Machine-learning estimates for materials that may not exist (not first-principles results)

We ran ML-r2SCAN on Ni5In (Pmmn) and found that its total DOS at the Fermi energy is 1.0 per eV per atom.
We ran ML-r²SCAN+rVV10 with HSE06 band edges on a cubic TiRu(110)/rhombohedral BaGeF6(11-20) stack (remark: this method failed a lab check) and found that its p-type barrier height is 7.1 eV.
When YIn(PO4)2 (I-4m2) is calculated with ML-r²SCAN shifted to the HSE06 gap, the absorption threshold for vertical transitions at α = 10 μm⁻¹ is 7.1 eV.
When RbRa2ClO6 (R-3) is calculated with ML-r2SCAN, the crystallographic density D_x is 6.5 g/cc.